{"compound": "ZnGeAs2 (zinc germanium diarsenide)", "space_group": "I-42d", "system": "Fe(Zn) defect, in the growth that favours it most", "method": "ML-r2SCAN with HSE06 band edges", "remark": "further charges may be stable", "defect formation enthalpy with the Fermi energy at midgap [eV]": 0.83}
{"compound": "Ca5W2N7", "space_group": "P-1", "system": "C on N's site, in the growth that favours it most", "method": "ML-r2SCAN with HSE06 band edges", "remark": "further charges may be stable", "defect formation enthalpy with the Fermi energy at midgap [eV]": 0.69}
{"compound": "ZnP2 (zinc diphosphide)", "space_group": "P21/c", "system": "S(P) defect", "method": "an ML model of the study of a defect (r2SCAN, against HSE06's band edges)", "remark": "further charges may be stable", "formation energy of the defect with the Fermi level at mid-gap, under growth conditions that favour it [eV]": 1.71}
{"compound": "AlP (aluminum monophosphide)", "space_group": "P21", "system": "Mg(Al) defect, in the growth that favours it most", "method": "ML-r2SCAN with HSE06 band edges", "remark": "further charges may be stable", "defect formation enthalpy with the Fermi energy at midgap [eV]": 0.73}
{"compound": "Ba2O6PoTi", "space_group": "Fm-3m", "system": "H(i) defect", "method": "an ML model of the study of a defect (r2SCAN, against HSE06's band edges)", "remark": "further charges may be stable", "formation energy of the defect with the Fermi level at mid-gap, under growth conditions that favour it [eV]": 1.04}
{"compound": "Se2SrTe", "space_group": "Pm", "system": "V(Sr) defect, in the growth that favours it most", "method": "ML-r2SCAN+rVV10 with HSE06 band edges", "remark": "further charges may be stable", "defect formation enthalpy with the Fermi energy at midgap [eV]": 0.68}
{"compound": "BP (boron monophosphide)", "space_group": "P63mc", "system": "Mg(B) defect, in the growth that favours it most", "method": "ML-r2SCAN with HSE06 band edges", "remark": "further charges may be stable", "defect formation enthalpy with the Fermi energy at midgap [eV]": 3.23}
{"compound": "ZnS", "space_group": "P3221", "system": "interstitial Cu", "method": "an ML model of the study of a defect (r2SCAN+rVV10, against HSE06's band edges)", "remark": "further charges may be stable", "formation energy of the defect with the Fermi level at mid-gap, under growth conditions that favour it [eV]": 1.29}
{"compound": "InGaAlSb3", "space_group": "Imm2", "system": "Pt on Ga's site, in the growth that favours it most", "method": "ML-r2SCAN+rVV10 with HSE06 band edges", "remark": "further charges may be stable", "defect formation enthalpy with the Fermi energy at midgap [eV]": 2.55}
{"compound": "BiGaO3", "space_group": "R3c", "system": "Mn(Ga) defect", "method": "an ML model of the study of a defect (r2SCAN, against HSE06's band edges, with one trapped carrier's self-interaction removed)", "remark": "further charges may be stable", "formation energy of the defect with the Fermi level at mid-gap, under growth conditions that favour it [eV]": 0.19}
{"compound": "zinc-blende magnesium monosulfide", "system": "Au(Mg) defect", "method": "an ML model of the study of a defect (r2SCAN+rVV10, against HSE06's band edges, with one trapped carrier's self-interaction removed)", "remark": "further charges may be stable", "formation energy of the defect with the Fermi level at mid-gap, under growth conditions that favour it [eV]": 1.10}
{"compound": "Na2O11Ta4", "space_group": "R-3c", "system": "Cr(Na) defect, in the growth that favours it most", "method": "ML-r2SCAN with HSE06 band edges", "remark": "further charges may be stable", "defect formation enthalpy with the Fermi energy at midgap [eV]": -0.65}